# Surrogate-model predictions for materials that may not exist

[ML-r2SCAN+U] U3Ga4Co4WO24 [P42nm]: hole eff. mass = 4.0 m₀
[ML-r2SCAN meta-GGA] triclinic WNBr₃ [P1̄]: hole eff. mass = 2.43 m₀
[ML-r2SCAN meta-GGA] monoclinic CaSnS₂ [P2₁/c]: hole eff. mass = 0.278 m₀
[ML-r2SCAN+rVV10] tetragonal Na₄HgI₄ [I4/m]: hole eff. mass = 2.73 m₀